ML estimates:

orthorhombic ordered Ti0.5Zr0.5Nb in Cmm2 / ML-r²SCAN / mean imaginary dielectric constant ε₂ due to interband transitions at wavelengths of 800 to 2500 nm: 57.1
orthorhombic Cu2Si3Ag10Se11 in Imm2 / ML-r²SCAN / mean imaginary dielectric constant ε₂ due to interband transitions at wavelengths of 800 to 2500 nm: 4.3
tetragonal Fe2CoTlN in P4/mmm / ML-r²SCAN / mean imaginary dielectric constant ε₂ due to interband transitions at wavelengths of 800 to 2500 nm: 26.4
hexagonal Hf6AgAs2 in P-62m / ML-r²SCAN / mean imaginary dielectric constant ε₂ due to interband transitions at wavelengths of 800 to 2500 nm: 28.9
cubic Pd3ZnIn4 in Im-3m / ML-r2SCAN+rVV10 / mean imaginary dielectric constant ε₂ due to interband transitions at wavelengths of 800 to 2500 nm: 34.5
orthorhombic ScHf5Zn6 in Immm / ML-r²SCAN / mean imaginary dielectric constant ε₂ due to interband transitions at wavelengths of 800 to 2500 nm: 24.6
MgTaO4 in F-43m / ML-r²SCAN / mean imaginary dielectric constant ε₂ due to interband transitions at wavelengths of 800 to 2500 nm: 2.6
Y4AuSbSe2 in P63mc / ML-r²SCAN / mean imaginary dielectric constant ε₂ due to interband transitions at wavelengths of 800 to 2500 nm: 24.2
orthorhombic LaPtTe2 in Immm / ML-r²SCAN / mean imaginary dielectric constant ε₂ due to interband transitions at wavelengths of 800 to 2500 nm: 7.1
tetragonal Au2In9Sc in P4/mmm / ML-r²SCAN / mean imaginary dielectric constant ε₂ due to interband transitions at wavelengths of 800 to 2500 nm: 82.0
monoclinic Zr2Zn7P18Rh12Au6 in Pm / ML-r²SCAN / mean imaginary dielectric constant ε₂ due to interband transitions at wavelengths of 800 to 2500 nm: 26.0
Ca3ScGa8Ni2Au6 in Pmm2 / ML-r²SCAN / mean imaginary dielectric constant ε₂ due to interband transitions at wavelengths of 800 to 2500 nm: 41.7
hexagonal Zr3Ni2IrTi3 in P-62m / ML-r²SCAN / mean imaginary dielectric constant ε₂ due to interband transitions at wavelengths of 800 to 2500 nm: 45.5
tetragonal Zr2Ru3Al in P4/mmm / ML-r²SCAN / mean imaginary dielectric constant ε₂ due to interband transitions at wavelengths of 800 to 2500 nm: 12.9
monoclinic MgCu8Ti2 in C2/m / ML-r²SCAN / mean imaginary dielectric constant ε₂ due to interband transitions at wavelengths of 800 to 2500 nm: 41.5
Mg2Zr4Fe3Pt3 in P-3m1 / ML-r²SCAN / mean imaginary dielectric constant ε₂ due to interband transitions at wavelengths of 800 to 2500 nm: 44.0